Machine-learning estimates, not calculations

beta-SiC, Ge at a site normally held by Si and Se substituting for Si side by side; estimated HSE06; association energy for Ge_Si(0) + Se_Si(+2) → Ge_Si–Se_Si(+2) -0.04 eV
ferroelectric orthorhombic HfO2, Be_Hf-Mn_i complex; ML-estimated HSE06 (remark: shallow levels aren't counted); energy of the -1/-2 transition above the valence band top 4.38 eV
Si-I, Zn replacing a Si atom beside substitutional Au on the Si sublattice; ML-estimated HSE06; binding energy of the pair in charge state +1 1.63 eV
bixbyite In2O3, Be_In-Cl_O complex; surrogate HSE06; complex binding energy with E_F at the host's own trapped hole's level 0.54 eV
alpha-quartz GeO2, C on O's site next to Ti on Ge's site; ML-HSE06 (remark: shallow levels aren't counted); distance of the +4/+3 level below the conduction band 4.67 eV
tetragonal SrTiO3, interstitial Fe and Fe occupying one Ti site side by side; estimated HSE06 (remark: shallow levels aren't counted); E(+4/+3) − E_VBM 0.6 eV
B1 MgO, Al on Mg's site next to interstitial N; estimated HSE06; energy released by the reaction Al_Mg(+1) + N_i(+1) → Al_Mg–N_i(+2) -0.19 eV
zinc-blende GaP, one Mn atom in an interstitial position with a vacancy left by a missing P atom as its nearest neighbour; ML-predicted HSE06 (remark: shallow levels aren't counted); energy of the +1/0 transition above the valence band top 0.69 eV
zinc-blende SiGe in F-43m, single Mg atom replacing Ge and substitutional B on the Ge site on neighbouring sites, an ordered alloy; ML-predicted HSE06; binding energy with the Fermi level at mid-gap -0.38 eV
InP in F-43m, Mn on the In site paired with a In vacancy in charge state -3, zinc-blende; ML-estimated r2SCAN; migration barrier 1.78 eV
monoclinic ZrO2, F_O-Re_Zr complex; ML-predicted HSE06 (remark: shallow levels aren't counted); transition level below conduction band (0/-1) 0.66 eV
quartz (SiO2) in P3221, F_O substitution paired with yttrium substituting for silicon; ML-estimated HSE06 (remark: shallow levels aren't counted); thermodynamic 0/-2 level above the valence band 6.52 eV